A Co-for-Sr substitution in strontium indium rhodium oxide Sr<sub>3</sub>InRhO<sub>6</sub> (space group R-3c) was studied in ML-DD-RSH-CAM (remark: further charges may be stable), where its transition level above valence band (+1/0) equals 1.15 eV.

Within ML-r2SCAN meta-GGA, Na<sub>2</sub>Th(PO<sub>4</sub>)<sub>2</sub> (space group C2/c) is found to have an electronic permittivity by r2SCAN of 2.84.

Within ML-r2SCAN meta-GGA, the strontium palladium zinc oxide Sr<sub>2</sub>PdZnO<sub>6</sub> (space group P2<sub>1</sub>/c) (remark: without LO-TO splitting) is found to have a top optical phonon of 634 cm⁻¹.

The V–Sr antisite pair in strontium vanadium oxide Sr<sub>3</sub>V<sub>5</sub>O<sub>12</sub> (space group I4<sub>1</sub>/acd) (charge: 0) was studied in ML-r2SCAN meta-GGA, where its energy to exchange two nearby atoms equals 3.20 eV.

Within ML-HSE06 hybrid DFT, Sr5Bi2P (space group C2/c) is found to have a predicted band gap of 0.04 eV.

Within ML-r2SCAN meta-GGA, amorphous Si78N22 oxynitride with 20% N (remark: a learned potential made the glass) is found to have a predicted gap with tail states of 3.56 eV.

Within ML-r2SCAN meta-GGA, SrNiAl3 (space group Cmcm) is found to have a bulk modulus of 72 GPa.

A Sn-for-In substitution in scandium indium oxide Sc<sub>4</sub>In<sub>2</sub>O<sub>9</sub> (space group P-3c1) (in the growth that favours it most) was studied in ML-r²SCAN with HSE06 band edges (remark: further charges may be stable), where its formation energy with Fermi level in mid gap equals -0.56 eV.